Values estimated by a neural network for known or invented materials (not calculations)

With ML-RPBE, we obtain for the (10$\bar{1}$1) Li$_2$YMnSe$_4$ surface (No. 147) a H adsorption energy (RPBE) of 0.2 eV.

With ML-r2SCAN meta-GGA, we obtain for the (0 0 1) CaAu$_8$Ga$_4$ surface (No. 139) a workfunction of 4.5 eV.

Calculations on the Au host with Tc solute at T = 800 K with ML-r2SCAN meta-GGA yield a free energy change per solute atom on segregation from the bulk to grain boundaries of -0.1 eV.

With ML-r2SCAN+U, we obtain for Li$_3$Mn$_2$O$_5$ (No. 2) (remark: without LO-TO splitting) a highest Γ-point phonon frequency of 651 cm-1.

Calculations on the (11-1) surface of InAl31Sb16P16 (C2) with ML-r2SCAN meta-GGA yield a specific surface energy of 0.8 J/m^2.

Calculations on the VS$_2$–1L-ZrS$_3$ interface with ML-r2SCAN+rVV10 with HSE06 band edges (remark: this method failed a lab check) yield a Schottky barrier height for electrons of 0.9 eV.

With ML-r2SCAN+D4, we obtain for La$_4$AsP$_2$N (No. 5) a predicted VBM–CBM gap of 0.3 eV.

With ML-r2SCAN meta-GGA, we obtain for Ti$_7$CrPC$_4$ (No. 166) a compression modulus of 168 GPa.

Calculations on Rb$_3$Ag$_7$ (No. 65) with ML-r2SCAN meta-GGA yield an electrical resistivity at 300 K of 25 micro-ohm cm.

With ML-HSE06 hybrid DFT, we obtain for HgIn4Ge4Si5As6 (Cc) a predicted VBM–CBM gap of 0.8 eV.

Calculations on MgSb$_2$Se$_4$ (No. 12) with ML-r2SCAN meta-GGA yield a formation energy of -0.6 eV atom⁻¹.

Calculations on the TaGaTe$_4$ homobilayer with ML-r2SCAN+rVV10 (remark: this method failed a lab check) yield a reversible work of separation per unit interface area of 0.32 J/m^2.